Surrogate-model predictions

[ML-predicted HSE06] ordered Hf0.5Zr0.5O2 [Pc], B–Ti complex (B(Hf)–Ti(Hf)), an ordered alloy (remark: shallow levels aren't counted): transition level above valence band (+3/+2) = 0.33 eV
[ML-HSE06] monoclinic hafnium dioxide, Fe–Nb complex (Fe(Hf)–Nb(Hf)) (remark: shallow levels aren't counted): transition level above valence band (+1/0) = 0.9 eV
[ML-HSE06] B4 zinc(II) oxide, Re–Ni complex (Re(Zn)–Ni(i)) (remark: shallow levels aren't counted): transition level above valence band (+5/+4) = 0.02 eV
[estimated HSE06] low quartz (silicon dioxide), Lu–Sn complex (Lu(Si)–Sn(Si)) (remark: shallow levels aren't counted): transition level above valence band (0/-1) = 2.22 eV